Estimated by a model fitted to DFT

ML-r2SCAN+rVV10 run on YbIn(100) [Pm-3m] covered by TaNi3(100) [Pmmn] finished: work of separation W_sep = 3 J/m^2
ML-r2SCAN+rVV10 run on AgScO2(01-12) [R-3m] covered by NbRh3(110) [Pm-3m] (remark: this method failed a lab check: work of separation) finished: work of separation W_sep = 2.1 J/m^2
ML-r2SCAN+rVV10 run on R-3m LiPb(10-11) on Pm-3m HoMg(100) finished: work of separation W_sep = 2 J/m^2
ML-r2SCAN+rVV10 run on AlPO4(10-10) [P3_121] covered by MoS2(0001) [P6_3/mmc] finished: work of separation W_sep = 0.2 J/m^2
ML-r2SCAN+rVV10 run on Fm-3m NdS(100) on Fm-3m NaI(100) (remark: this method failed a lab check: work of separation) finished: work of separation W_sep = 0.3 J/m^2
ML-r2SCAN+rVV10 run on SiS2(010) [Ibam] covered by CaO(100) [Fm-3m] finished: work of separation W_sep = 0.2 J/m^2
ML-r2SCAN+rVV10 run on La(100) [Fm-3m] covered by MoSi2(101) [I4/mmm] finished: work of separation W_sep = 3.1 J/m^2
ML-r2SCAN+rVV10 run on PtGe(001) [Pnma] covered by Hf(0001) [P6_3/mmc] finished: work of separation W_sep = 3.8 J/m^2
ML-r2SCAN+rVV10 run on SiC2N4(111) [Pn-3m] covered by CaMg2Bi2(0001) [P-3m1] finished: work of separation W_sep = 1.1 J/m^2
ML-r2SCAN+rVV10 run on CsHgF3(100) [Pm-3m] covered by TmN(100) [Fm-3m] finished: work of separation W_sep = 2.3 J/m^2
ML-r2SCAN+rVV10 run on Sb2S3(100) [Pnma] covered by TiAl3(001) [I4/mmm] (remark: this method failed a lab check: work of separation) finished: work of separation W_sep = 2 J/m^2
ML-r2SCAN+rVV10 run on PdGe(111) [Pnma] covered by MnPd(110) [P4/mmm] finished: work of separation W_sep = 2.7 J/m^2
ML-r2SCAN+rVV10 run on CaCl2(100) [Pnnm] covered by BeO(11-20) [P6_3mc] finished: work of separation W_sep = 0.3 J/m^2
ML-r2SCAN+rVV10 run on In4Se3(010) [Pnnm] covered by Ba2Nb5O9(001) [P4/mmm] (remark: this method failed a lab check: work of separation) finished: work of separation W_sep = 0.6 J/m^2
ML-r2SCAN+rVV10 run on VFeSb(110) [F-43m] covered by GeTe(100) [Fm-3m] finished: work of separation W_sep = 1.7 J/m^2
ML-r2SCAN+rVV10 run on P4/mmm MnPt(110) on P4/mmm PdHg(101) finished: work of separation W_sep = 2.7 J/m^2
ML-r2SCAN+rVV10 run on LiNbO2(0001) [P6_3/mmc] covered by Fe2O3(0001) [R-3c] finished: work of separation W_sep = 2.1 J/m^2
ML-r2SCAN+rVV10 run on ZnV2O6(201) [C2/m] covered by Pm(0001) [P6_3/mmc] (remark: this method failed a lab check: work of separation) finished: work of separation W_sep = 3.2 J/m^2
ML-r2SCAN+rVV10 run on P63/mmc Ru(10-10) on F-43m BP(110) (remark: this method failed a lab check: work of separation) finished: work of separation W_sep = 3.8 J/m^2
ML-r2SCAN+rVV10 run on TiAl(101) bonded to Al-ended Ti3AlC2(0001) (312 MAX type) (remark: this method has passed no lab check, and failed one on pairs that react) finished: work of separation W_sep = 3.2 J/m^2
ML-r2SCAN+rVV10 run on GaAs(111)B [F-43m] covered by Mg(0001) [P6_3/mmc] (remark: this method failed a lab check: work of separation) finished: work of separation W_sep = 1.3 J/m^2
ML-r2SCAN+rVV10 run on P2O5(100) [Pnma] covered by Ti3Se4(10-10) [P6_3/m] (remark: this method failed a lab check: work of separation) finished: work of separation W_sep = 0.8 J/m^2
ML-r2SCAN+rVV10 run on KSmS2(10-14) [R-3m] covered by Fe3C(110) [Pnma] (remark: this method failed a lab check: work of separation) finished: work of separation W_sep = 1.5 J/m^2
ML-r2SCAN+rVV10 run on TiSi2(001) [Cmcm] covered by Zr5Al3C(10-10) [P6_3/mcm] finished: work of separation W_sep = 3 J/m^2
ML-r2SCAN+rVV10 run on P-3m1 Ti2O(0001) on Fddd RuGa2(111) (remark: this method failed a lab check: work of separation) finished: work of separation W_sep = 3.5 J/m^2
ML-r2SCAN+rVV10 run on SrCaSi(001) [Pnma] covered by CdS(0001)A [P6_3mc] finished: work of separation W_sep = 1.4 J/m^2
ML-r2SCAN+rVV10 run on TiSi2(021) [Cmcm] covered by ZrW2(110) [Fd-3m] finished: work of separation W_sep = 4.6 J/m^2
ML-r2SCAN+rVV10 run on SnF4(001) [I4/mmm] covered by V3B2(100) [P4/mbm] (remark: this method failed a lab check: work of separation) finished: work of separation W_sep = 3.1 J/m^2